# Properties predicted by machine learning (not simulated directly)

We ran ML-r2SCAN+rVV10 with HSE06 band edges on CuBSe₂(110) [I-42d]/HfSe₂(0001) [P-3m1] and found that its valence-band offset (CuBSe₂ minus HfSe₂) is 0.23 eV.

We ran ML-r2SCAN+rVV10 with HSE06 band edges on I4mm BaSrTi2O6(110) [perovskite (100)] on F-43m AlP(110), fit 3 and found that its valence-band offset (BaSrTi₂O₆ minus AlP) is -2.17 eV.

When AlP(110) [F-43m]/Au₂O₃(110) [Fdd2] is calculated with ML-r2SCAN+rVV10 with HSE06 band edges, the valence-band offset (AlP minus Au₂O₃) is 0.36 eV.

When Fm-3m NaI(110) on Fm-3m Tl2PtCl6(100) is calculated with ML-r2SCAN+rVV10 with HSE06 band edges, the valence-band offset (NaI minus Tl₂PtCl₆) is 0.91 eV.

We ran ML-r2SCAN+rVV10 with HSE06 band edges on CaSe(100) [Fm-3m]/AgInTe₂(110) [I-42d] and found that its valence-band offset (CaSe minus AgInTe₂) is -0.78 eV.

We ran ML-r2SCAN+rVV10 with HSE06 band edges on ZnSnP₂(100) [I-42d]/Bi₂MgO₆(110) [P4₂/mnm] and found that its valence-band offset (ZnSnP₂ minus Bi₂MgO₆) is 1.47 eV.

We ran ML-r2SCAN+rVV10 with HSE06 band edges on PtP₂(100) [Pa-3]/CaZnF₄(001) [I4₁/a] and found that its valence-band offset (PtP₂ minus CaZnF₄) is 4.82 eV.

We ran ML-r2SCAN+rVV10 with HSE06 band edges on InN(11-20) [P6₃mc]/RbPrSe₂(0001) [R-3m], lattice match 3 (remark: 4f levels left out) and found that its valence-band offset (InN minus RbPrSe₂) is -1.28 eV.

When CdTe(110) [F-43m]/Th₂N₂Te(102) [I4/mmm] is calculated with ML-r2SCAN+rVV10 with HSE06 band edges, the valence-band offset (CdTe minus Th₂N₂Te) is -0.42 eV.

When Mg₂V₂O₇(001) [P-1]/Rb₂HgO₂(001) [I4/mmm] is calculated with ML-r2SCAN+rVV10 with HSE06 band edges, the valence-band offset (Mg₂V₂O₇ minus Rb₂HgO₂) is -2.58 eV.

When SnTe(100) [Fm-3m]/AlInAs₂(112) [P-4m2] [zincblende (110)] is calculated with ML-r2SCAN+rVV10 with HSE06 band edges, the valence-band offset (SnTe minus AlInAs₂) is 0.79 eV.

We ran ML-r2SCAN+rVV10 with HSE06 band edges on GeO₂(10-11) [P3₁21]/MoTe₂(0001) [P6₃/mmc] and found that its valence-band offset (GeO₂ minus MoTe₂) is -3.67 eV.